Machine-learning estimates, not calculations

Calculations on the N-vacancy pair (N$_{O}$–V$_{O}$) in cubic Cu$_2$O (Pn$\bar{3}$m) with surrogate HSE06 yield a binding energy for (N$_{O}$-V$_{O}$)[1+] formed from N$_{O}$[1+] + V$_{O}$[0] (positive = bound) of 0.24 eV.
Calculations on vacancy-mediated C diffusion on the O sublattice in cubic In$_2$O$_3$ (Ia$\bar{3}$) (bixbyite, q=0) with ML-predicted HSE06 yield a migration barrier of 1.92 eV.
With ML-predicted HSE06, we obtain for As on Al's site next to Sn on Al's site in alpha-Al2O3 (R-3c) a binding energy for (As$_{Al}$-Sn$_{Al}$)[3-] formed from As$_{Al}$[2-] + Sn$_{Al}$[1-] (positive = bound) of 0.15 eV.
With estimated HSE06, we obtain for Y on Hf's site next to a vacancy of Hf in HfO2 (Pca21) a binding energy for Fermi level at the host's own trapped hole's level (positive = bound) of 0.74 eV.